Estimates, from a fitted model

# ML-estimated Debye temperature [K]
CePdSi (cerium palladium silicide) (I41md, tetragonal) is 242
Ca5In4Bi5 intermetallic is 160
GeN3NbTi is 577
Mo3Tc2Ge3 (molybdenum technetium germanide) is 417
LaFe4Co12 intermetallic is 372
HgTe0.83S0.17 is 136
Ti3Al0.3Ga0.7 intermetallic is 445
Te2Sc0.95Cr0.05 is 220
Sn0.98Ge0.02 (tin germanide) is 202
YV2Ga20 intermetallic (Fd-3m, cubic) is 290
K3PdF7 is 277
PrZr2Co2 intermetallic is 223
CaPtBi2 intermetallic is 169
CeMgAu2 intermetallic is 167
ErAgBi2 intermetallic is 160
GeNa4Se4 is 203
LuMgGaSe4 (lutetium magnesium gallium selenide) is 227
BaAg2SnS2Se2 is 172
HoHg2.85H0.15 (holmium mercury hydride) (P63/mmc, hexagonal) is 154
Ag2MgO2Se2Sn (P3221, trigonal) is 196
BaNi2Al9 is 429
Ce2Ru5P4 (cerium ruthenium phosphide) is 363
Mn6Sn6Te is 281
Li2SiAu (F-43m) is 303